These calculated values have been blurred a little, so none is exact

approximate HSE predicts that a defect pair of an arsenic substitutional on silicon and a boron substitutional on carbon in 4H-carborundum in P63mc, no. 186 has a pair binding energy (As_Si[+] + B_C[−] ⇌ (As_Si-B_C)[0], positive means attraction) of 1.11 eV.
approximate HSE predicts that a defect pair of a lanthanum substitutional on hafnium and an interstitial hydrogen atom in monoclinic hafnium dioxide has a (0/2−) level relative to the valence band maximum of 4.37 eV.
approximate HSE gives a vacancy of Ge next to a vacancy of O in α-quartz GeO2 in P3121 (remark: the host may rearrange around v_Ge–v_O(-4); v_Ge–v_O(-4) may not be converged; v_Ge–v_O can rearrange into a lower defect; v_Ge(-4) may not be converged; v_Ge can rearrange into a lower defect) a pair binding energy (V_Ge[4−] + V_O[0] ⇌ (V_Ge-V_O)[4−], positive means attraction) of 1.49 eV.
approximate HSE gives a defect pair of a chlorine substitutional on oxygen and a fluorine substitutional on oxygen in alpha-aluminium oxide (remark: a lower state of Cl_O–F_O(+3) may be missing) a (3+/2+) level relative to the valence band maximum of 0.72 eV.